Learned estimates of DFT results for materials that may not exist (not simulated directly)

| Formula | Space group | Functional | Largest principal plasma frequency [eV] |
|---|---|---|---|
| hexagonal B$_{5}$Al$_{3}$ | P6$_{3}$/mcm | ML-r2SCAN | 6.68 |
| GeIr2GaCo | P4/nmm | ML-r2SCAN | 4.33 |
| tetragonal Al$_{5}$Nb$_{4}$Hf | P4/mmm | ML-r2SCAN | 5.59 |
| tetragonal GaIrNiTa | I-4m2 | ML-r2SCAN | 1.66 |
| trigonal InAu$_{6}$Ca$_{2}$ | P-3m1 | ML-r2SCAN | 5.29 |
| Sc6ZnIn3 | P21/m | ML-r2SCAN | 1.81 |
| orthorhombic Pd$_{4}$IrAgCu$_{2}$V$_{4}$ | Amm2 | ML-r2SCAN | 2.99 |
| orthorhombic HfSe | Pnma | ML-r2SCAN | 2.43 |